GeRh3 (P63/mmc, #194), rhodium–germanium anti-site defect pair, charge: 0 | ML-r²SCAN | total energy change on exchanging the positions of two nearby atoms: 1.03 eV
Pd2Al9 (P21/c), Al and Pd on each other's sites, charge: 0 | ML-r²SCAN | total energy change on exchanging the positions of two nearby atoms: 1.45 eV
Cr2NRh (P63/mmc, #194), rhodium–chromium anti-site defect pair, charge: 0 | ML-r²SCAN | total energy change on exchanging the positions of two nearby atoms: 1.43 eV
CuIn (Pm-3m, #221), indium–copper anti-site defect pair, charge: 0 | ML-r²SCAN | total energy change on exchanging the positions of two nearby atoms: 0.85 eV
Ca3La (R-3m, #166), calcium–lanthanum anti-site defect pair, charge: 0 | ML-r²SCAN | total energy change on exchanging the positions of two nearby atoms: 0.06 eV
Au3Ba18Ga10In5 (P1, #1), indium–barium anti-site defect pair, charge: 0 | ML-r²SCAN | total energy change on exchanging the positions of two nearby atoms: 1.08 eV
Pm2V3PtGe4 (P-4m2), V and Pt on each other's sites, charge: 0 | ML-r²SCAN | total energy change on exchanging the positions of two nearby atoms: 0.83 eV
Y3RhIn5 (P-62m), In and Rh on each other's sites, charge: 0 | ML-r²SCAN | total energy change on exchanging the positions of two nearby atoms: 0.86 eV
Sn2Ti (Pnma, #62), tin–titanium anti-site defect pair, charge: 0 | ML-r²SCAN | total energy change on exchanging the positions of two nearby atoms: 2.21 eV
C4OZr5 (R-3m, #166), zirconium–carbon anti-site defect pair, charge: 0 | ML-r²SCAN | total energy change on exchanging the positions of two nearby atoms: 10.29 eV
GePt3 (C2/m, #12), platinum–germanium anti-site defect pair, charge: 0 | ML-r²SCAN | total energy change on exchanging the positions of two nearby atoms: 1.36 eV
CaGe4O8 (P-1, #2), calcium–germanium anti-site defect pair, charge: 0 | ML-r²SCAN+U | total energy change on exchanging the positions of two nearby atoms: 2.18 eV
C2InLiO6 (R-3, #148), lithium–indium anti-site defect pair, charge: 0 | ML-r²SCAN | total energy change on exchanging the positions of two nearby atoms: 1.50 eV
RuGa (Pm-3m), Ru and Ga on each other's sites, charge: 0 | ML-r²SCAN | total energy change on exchanging the positions of two nearby atoms: 1.76 eV
Hf2In9Na3Pt15 (P4/mmm, #123), sodium–hafnium anti-site defect pair, charge: 0 | ML-r²SCAN | total energy change on exchanging the positions of two nearby atoms: 0.39 eV
CuO3Si (R-3, #148), copper–silicon anti-site defect pair, charge: 0 | ML-r²SCAN | total energy change on exchanging the positions of two nearby atoms: 4.57 eV